Neural-network predictions.

| formula | symmetry | system | method | result |
|---|---|---|---|---|
| Na2VO2(PO4) | #12 | - | ML-DFT-r2SCAN | electronic dielectric permittivity ε_el (r2SCAN meta-GGA) 2.84 |
| Zr14Ti7Ge3 | #62 | single Ti ↔ Ge site swap, charge: 0 | ML-DFT-r2SCAN | formation energy of a close antisite pair 0.75 eV |